Estimates, from a fitted model

# ML-estimated atomic volume [Å^3]; ML-estimated formation enthalpy [eV/atom]; ML-estimated thermal conductivity [W m⁻¹ K⁻¹]; ML-estimated Vickers hardness [GPa]; ML-estimated shear modulus [GPa]
Ba4Na3Nb5O17, 14.08 -2.99 1.67 6.7 58
Sm2Ge2O7 (samarium digermanate) (P41212), 13.42 -2.90 2.62 9 55
SSbSm, 24.4 -1.64 11.9 2.6 39.5
Cs2SN2O5 (Pnma), 19.57 -1.16 0.93 0.8 6.6
Ag3MoO3F3 (R3), 14.10 -1.47 0.67 1.7 9.9
Ba2Ca2Cr2S, 32.5 -0.55 1.32 1.4 12.4
O10H3F2Cl2IN2, 13.52 -0.40 1.01 0.67 7.0
LaFe2, 18.41 0.00 8.1 3.3 25.3
Na3P2H10CBr2O11, 11.66 -1.54 1.08 1.0 13.0
Ti2K12Mo7, 39.6 0.23 11.3 0.72 5.4
Mn3Ag9P8O28F, 12.60 -1.89 1.14 3.6 23.5
Os0.47ZrRu0.53, 17.24 -0.68 101 5.4 97
Sr3Tb2Ru3SeO11, 13.86 -2.46 2.02 8 49.3
CsGa2AuO4, 17.59 -1.69 2.03 4.2 25.1
Sr14In4Ni2F7, 28.1 -1.72 5.5 1.8 17.0
CsSrFeF6, 17.48 -3.23 1.48 2.3 16.2